Estimated by a model fitted to DFT

When In(001) (I4/mmm) on top of IrO2(100) (P42/mnm) is calculated with ML-r²SCAN+rVV10, the separation work is 2.32 J/m2.
We ran ML-r²SCAN+rVV10 on KSmS2(0001) (R-3m) on top of GaS(0001) (P63/mmc) and found that its separation work is 0.2 J/m2.